Surrogate-model predictions

At the ML-r2SCAN+rVV10 level, Pm-3m HoMg(100) on I4/mmm TiAl3(101) shows a separation work of 2.84 J m-2.
At the ML-r2SCAN+rVV10 level, monoclinic Al2O3 (100)/rhombohedral RbHoS2 (0001) shows a separation work of 0.19 J m-2.
At the ML-r2SCAN+rVV10 level, Pm-3m ErMg(110) on Pbcm CaNb2O4(010) (remark: this method failed a lab check: work of separation) shows a separation work of 1.53 J m-2.
According to ML-r2SCAN+rVV10, cubic ZnS (100)/monoclinic ZrSe3 (101) has a separation work of 0.59 J m-2.
According to ML-r2SCAN+rVV10, I4/mmm NbGa3(101) on Cmce LaOS(110) (remark: this method failed a lab check: work of separation) has a separation work of 1.76 J m-2.
According to ML-r2SCAN+rVV10, trigonal Sb2Te (0001)/trigonal V6C5 (0001) has a separation work of 1.37 J m-2.
At the ML-r2SCAN+rVV10 level, orthorhombic Co2Si (100)/trigonal GeO2 (01-11) (remark: this method failed a lab check: work of separation) shows a separation work of 2.55 J m-2.
According to ML-r2SCAN+rVV10, cubic LaPd3 (111)/cubic V3Si (111) has a separation work of 3.12 J m-2.